{"formula": "MnAlCr4S8", "sg": "F-43m", "xc": "ML-r2SCAN meta-GGA", "vibrational contribution to the free energy at 298 K [meV atom⁻¹]": 12}